Estimates, from a fitted model

Columns: ML-estimated characteristic Debye temperature [kelvin]; ML-estimated tensile modulus [GPa]; ML-estimated thermal conductivity λ [W/(cm K)]
LaB2Au2C = 298 150 0.13
ZnInCu2 intermetallic = 254 90 0.9
CeAl4CoSi2 (cerium aluminum cobalt silicide) = 450 160 0.18
Mo5SiGa2 = 450 300 0.15
Ba0.85Ir4As3.6Ce8.4 = 175 72 0.012
H1.4I0.6 = 120 10 0.022
strontium nitride (Sr3N2) = 292 69 0.024
ZrP1.7S0.3 = 475 190 0.078